Surrogate-model predictions

According to ML-estimated r²SCAN+rVV10, a cubic ThN(100)/cubic C(110) junction (remark: this method failed a lab check: work of separation) has a work of separation of 4 J/m².
At the ML-estimated r²SCAN+rVV10 level, AgMg(110) in contact with ζ-Fe2N-type Mo$_2$C(101) (remark: this method has passed no lab check, and failed one on pairs that react) shows a work of separation of 2.6 J/m².
At the ML-estimated r²SCAN+rVV10 level, Fm-3m YSe(100) on Fm-3m NdTe(100) shows a work of separation of 0.6 J/m².
At the ML-estimated r²SCAN+rVV10 level, Hf(0001) in contact with pseudobrookite-type Ta$_3$N$_5$(110) (remark: this method failed its lab check) shows a work of separation of 3.2 J/m².